Neural-network predictions for materials that may not exist

When orthorhombic WTe₂(001) deposited on cubic HfO₂(110), coincidence cell 4 is calculated with ML-r2SCAN+rVV10 with HSE06 band edges (remark: this method failed a lab check), the electron barrier height is 3.61 eV.
We ran ML-r2SCAN+rVV10 on orthorhombic MgSiN₂(100) on top of orthorhombic ZnSb(100) (remark: this method failed a lab check) and found that its work of separation (WoS) is 1.03 J/m^2.
When cubic LaRh₂(111) deposited on hexagonal GaN(0001)A, coincidence cell 2 is calculated with ML-r2SCAN+rVV10 with HSE06 band edges (remark: this method failed a lab check), the electron barrier height is 1.35 eV.
We ran ML-DFT (r2SCAN) on SnCu₂Ge₃O₉·H₂O (Cmcm, no. 63) and found that its hole effective mass m_h* is 8.0 m_0.
We ran ML-HSE06 + SOC on the interface of In₀.₂₅Ga₀.₇₅As₀.₇₅Sb₀.₂₅ with In₀.₄₃₇₅Al₀.₅₆₂₅As₀.₃₇₅P₀.₆₂₅, pseudomorphic on InP(001) (remark: this method failed a lab check) and found that its barrier height for holes going from In₀.₂₅Ga₀.₇₅As₀.₇₅Sb₀.₂₅ to In₀.₄₃₇₅Al₀.₅₆₂₅As₀.₃₇₅P₀.₆₂₅ is 0.70 eV.
We ran ML-r2SCAN+rVV10 on ML ZrS₂ on a Td-MoTe₂ electrode and found that its unrelaxed interfacial cleavage energy is 0.27 J/m^2.
We ran ML-r2SCAN+rVV10 on amorphous Al78Zr22 oxynitride with 20% N (remark: a learned potential made the glass) and found that its mass density (ρ) is 3.78 g/cm3.
When migration of the As vacancy in As₂CdSiTeSe₃ (Cm, no. 8) (ion charge: 1, path: the easiest) is calculated with ML-r2SCAN on a learned potential's paths, the migration barrier is 0.95 eV.
When ML HfS₂ on a Bi(01-12) electrode is calculated with ML-r2SCAN+rVV10 with HSE06 band edges (remark: this method failed a lab check), the electron barrier height is 0.26 eV.
We ran ML-RPBE on the (011) face of Sc₆Ga₅Al (Immm, no. 71) and found that its RPBE-calculated adsorption energy E_ads for CO is -1.38 eV.
When HfNi₅Si (P4/mmm, no. 123) is calculated with ML-DFT (r2SCAN), the plasma frequency is 2.79 eV.
When tetragonal Sn(110) deposited on cubic Th₃P₄(110) is calculated with ML-r2SCAN+rVV10 with HSE06 band edges (remark: this method failed a lab check), the electron barrier height is -0.21 eV.